compound	space group	case	method	result
Ba₆Ag₅Au (100) surface	Cmmm	-	an ML model of the study of adsorption in HSE06 (starting from r2SCAN+rVV10's structures)	HSE06-calculated sulfur adsorption energy ΔE_S -2.42 eV
PtAu₂Sn₆ (101̄1) surface	P3̄1m	-	an ML model of the study of adsorption in HSE06+D4 (starting from r2SCAN's structures)	adsorption energy ΔE_S calculated with HSE06+D4 -0.34 eV
Mg4Pt5Sb4	R3m	(11-20) surface	ML-r²SCAN	CH₃ adsorption energy (r2SCAN) 0.55 eV
CdSiAs2	I-42d	(110) surface	an ML model of the study of adsorption in HSE06+D4 (starting from r2SCAN's structures)	CO adsorption energy (HSE06+D4) -0.51 eV
YAuCu (041) surface	Cmcm	-	ML-r²SCAN	H adsorption energy (r2SCAN) -0.50 eV
YBiSe (111) surface	P4/nmm	-	ML-RPBE	energy of hydrogen adsorption with the revised Perdew–Burke–Ernzerhof (RPBE) functional 0.28 eV
Y2Ir5	Pmmn	(001) surface	ML-r²SCAN	H adsorption energy (r2SCAN) -0.87 eV
Ca₈Pt₂Si (021) surface	Cm	-	an ML model of the study of adsorption in HSE06+D4 (starting from r2SCAN's structures)	adsorption energy ΔE_H calculated with HSE06+D4 -0.86 eV
SrLa2Bi2O2	I4/mmm	(101) surface	ML-RPBE	energy of adsorption of CO (GGA-RPBE) -0.52 eV
Mo₃Te₃Se (101̄1) surface	R3̄	-	an ML model of the study of adsorption in HSE06+D4 (starting from r2SCAN's structures)	adsorption energy ΔE_H calculated with HSE06+D4 0.09 eV
Li3MgS8	R-3	(0001) surface	ML-RPBE	energy of oxygen adsorption with the revised Perdew–Burke–Ernzerhof (RPBE) functional 1.42 eV
Ti₂Ta₅Mo₂Hg₂Cu₁₆ (0001) surface	R3̄m	-	an ML model of the study of adsorption in HSE06 (starting from r2SCAN's structures)	HSE06-calculated oxygen adsorption energy ΔE_O 1.59 eV
YNiSi₂ (010) surface	Cmcm	-	ML-r²SCAN	O adsorption energy (r2SCAN) -1.89 eV
NdPt₂Zn₉ (210) surface	I4₁/amd	-	ML-RPBE	energy of hydrogen adsorption with the revised Perdew–Burke–Ernzerhof (RPBE) functional -0.28 eV
ZrZn₄Ag (111) surface	F4̄3m	-	an ML model of the study of adsorption in HSE06+D4 (starting from r2SCAN's structures)	adsorption energy ΔE_S calculated with HSE06+D4 -2.27 eV
WMo₂N₆ (0001) surface	R3̄m	-	ML-RPBE	energy of nitrogen adsorption with the revised Perdew–Burke–Ernzerhof (RPBE) functional 1.68 eV